Rough figures, taken from calculations and perturbed at random.

Approximate r2SCAN+rVV10 with HSE06 band edges | a hexagonal CdSe(0001)A/cubic ZnTe(111)B junction | conduction offset (film less substrate) | about -1.0 eV
We consider La-vacancy-assisted migration of La-site Y in La2O3 (P-3m1, No. 164, hexagonal, q=-3), for which the approximate DFT-HSE06 top of the highest hop in which the guest moves is 1.86 eV.
The approximate r2SCAN+rVV10 with HSE06 band edges prediction for the hole barrier of hexagonal AuSn(10-10)/trigonal BaZnO2(10-10) (remark: this method failed a lab check: a barrier's change between two metals on one substrate) is 2.91 eV.
Here the transition level above valence band (-1/-2) for the Bi–vacancy pair (V_Ge–Bi_Ge) in Ge is given by approximate DFT-r2SCAN as about 0.1 eV.
The entry for In2Se3-tet on CdI2 (remark: this method failed a lab check: barrier for holes) records the approximate r2SCAN+rVV10 with HSE06 band edges hole barrier from the lower sheet into the upper as about -1.2 eV.
